Estimates for ideal, clean interfaces

| Compound | Functional | Remark | Result |
|---|---|---|---|
| cubic Nb<sub>3</sub>Au(111) on top of tetragonal CoSn<sub>2</sub>(100) | ML-r2SCAN+rVV10 | - | work of separation per unit area 3.1 J/m^2 |
| Nb(110) coating on WSi<sub>2</sub>(001) | ML-r2SCAN+rVV10 | this method has passed no lab check, and failed one on pairs that react | interface separation energy 4.4 J/m^2 |
| cubic Ni(100) on top of rhombohedral B(01-12) | ML-r2SCAN+rVV10 | this method failed a lab check: work of separation | work of separation per unit area 4.9 J/m^2 |
| monoclinic Ni<sub>3</sub>Sn<sub>4</sub>(100) on top of cubic HfRu(100) | ML-r2SCAN+rVV10 | - | work of separation per unit area 4.2 J/m^2 |
| Cu(001) coating on Y<sub>2</sub>Si<sub>2</sub>O<sub>7</sub>(110) | ML-r2SCAN+rVV10 | this method failed a lab check: a work of adhesion's change between two substrates | interface separation energy 1 J/m^2 |
| cubic MgO(100) on top of tetragonal MgGeP<sub>2</sub>(001) | ML-r2SCAN+rVV10 | - | work of separation per unit area 0.4 J/m^2 |
| tetragonal Ti<sub>2</sub>N(110) on top of hexagonal YSF(0001) | ML-r2SCAN+rVV10 | this method failed a lab check: work of separation | work of separation per unit area 1.6 J/m^2 |
| Fd-3m YNi2(100) on Fd-3m TiW(100) [bcc (100)] | ML-r2SCAN+rVV10 | - | work of separation per unit area 3.6 J/m^2 |
| I4/mmm VNi3(001) on I4/mcm Mo5Si3(100) | ML-r2SCAN+rVV10 | - | work of separation per unit area 5.1 J/m^2 |
| tetragonal Nb<sub>3</sub>Si(100) on top of tetragonal Nb<sub>5</sub>Se<sub>4</sub>(100) | ML-r2SCAN+rVV10 | - | work of separation per unit area 2.1 J/m^2 |
| I41/amd Sn(110) on I4/mmm Hf3Te2(001) | ML-r2SCAN+rVV10 | - | work of separation per unit area 0.4 J/m^2 |
| hexagonal Sr(0001) on top of monoclinic YNbO<sub>4</sub>(010) | ML-r2SCAN+rVV10 | this method failed a lab check: work of separation | work of separation per unit area 0.9 J/m^2 |
| cubic PdAs<sub>2</sub>(100) on top of tetragonal FePt(001) | ML-r2SCAN+rVV10 | - | work of separation per unit area 3.3 J/m^2 |
| Fe(110) on ZnTiO3(0001) (ilmenite structure) | ML-r2SCAN+rVV10 | this method failed a lab check: a work of adhesion's change between two substrates | interface separation energy 1.4 J/m^2 |
| tetragonal Ta<sub>3</sub>B<sub>2</sub>(100) on top of tetragonal YSi<sub>2</sub>(103) | ML-r2SCAN+rVV10 | - | work of separation per unit area 3.2 J/m^2 |
| rhombohedral Ga<sub>2</sub>O<sub>3</sub>(01-12) on top of orthorhombic LaFeO<sub>3</sub>(110) | ML-r2SCAN+rVV10 | - | work of separation per unit area 1.9 J/m^2 |
| NiAl(110) coating on LaPO<sub>4</sub>(001) | ML-r2SCAN+rVV10 | this method failed a lab check: a work of adhesion's change between two substrates | interface separation energy 0.8 J/m^2 |
| R-3m As(0001) on P4/mmm NbRu(101) | ML-r2SCAN+rVV10 | - | work of separation per unit area 2.2 J/m^2 |
| cubic Na<sub>2</sub>S(111) on top of cubic ZrO<sub>2</sub>(111) | ML-r2SCAN+rVV10 | - | work of separation per unit area 0.3 J/m^2 |
| orthorhombic RuB<sub>2</sub>(110) on top of tetragonal Si<sub>3</sub>Ge(110) [diamond structure (100)] | ML-r2SCAN+rVV10 | this method failed a lab check: work of separation | work of separation per unit area 2.6 J/m^2 |
| tetragonal PbTiO<sub>3</sub>(100) on top of monoclinic HfSe<sub>3</sub>(001) | ML-r2SCAN+rVV10 | - | work of separation per unit area 0.4 J/m^2 |
| Sc(0001) coating on LiGaO<sub>2</sub>(100) | ML-r2SCAN+rVV10 | this method failed a lab check: a work of adhesion's change between two substrates | interface separation energy 3 J/m^2 |
| cubic KBr(110) on top of cubic AlP(110) | ML-r2SCAN+rVV10 | - | work of separation per unit area 0.4 J/m^2 |
| Be(0001) coating on MgAl<sub>2</sub>O<sub>4</sub>(001) | ML-r2SCAN+rVV10 | this method failed a lab check: a work of adhesion's change between two substrates | interface separation energy 0.6 J/m^2 |